Estimates for ideal, clean interfaces

Compound	Method	Remark	W_sep [J m-2]
orthorhombic Sr2SnS4 (100) deposited on TiO2 (101) [I41/amd]	ML-predicted r2SCAN+rVV10	-	0.63
orthorhombic perovskite SrRuO3 (100) deposited on hexagonal Ti2InN (0001)	ML-predicted r2SCAN+rVV10	-	4.21
Pm-3m Sc3InN(111) on P63/mmc V2GaC(0001)	ML-predicted r2SCAN+rVV10	-	4.03
orthorhombic Ba2ZnBi2 (010) deposited on orthorhombic Si2CN4 (100)	ML-predicted r2SCAN+rVV10	-	0.71
Pm-3m MgPd(100) on P-3m1 BaMg2As2(10-11)	ML-predicted r2SCAN+rVV10	this method failed a lab check: work of separation	1.55
orthorhombic FeAl6 (111) deposited on hexagonal Ti3Se4 (10-10)	ML-predicted r2SCAN+rVV10	-	1.36
rhombohedral Pd20Te7 (01-12) deposited on orthorhombic YGe3 (010)	ML-predicted r2SCAN+rVV10	-	3.07
γ′-Cu3Al (021) deposited on bcc Mo (110)	ML-predicted r2SCAN+rVV10	-	3.8
monoclinic HfSe3 (001) deposited on orthorhombic TlF (100)	ML-predicted r2SCAN+rVV10	-	0.28
NiAl (110) on MoO2 (100)	ML-predicted r2SCAN+rVV10	this method has passed no lab check, and failed one on pairs that react	1.81
Cu(001) on TaN-ended Ta2N(10−11) (ε-Fe2N structure)	ML-predicted r2SCAN+rVV10	this method has passed no lab check, and failed one on pairs that react	2.67
monoclinic LuNbO4 (110) deposited on antiperovskite Na3OCl (100)	ML-predicted r2SCAN+rVV10	-	1.69
Zn (0001) on Ti2N (101)	ML-predicted r2SCAN+rVV10	this method has passed no lab check, and failed one on pairs that react	2.53
P63/mmc Re(0001) on I4/mmm Y2BiO2(001)	ML-predicted r2SCAN+rVV10	-	2.89
tetragonal Nb4N5 (100) deposited on TiSi2 (010) [Fddd]	ML-predicted r2SCAN+rVV10	-	2.29
F-43m Li2AgSb(110) on Fm-3m NaH(100)	ML-predicted r2SCAN+rVV10	-	0.47